Estimated by a model fitted to DFT

Within ML-predicted r²SCAN+rVV10, MoSe2(0001) on top of NaInS2(10-11) is found to have a W_sep of 0.29 J/m^2.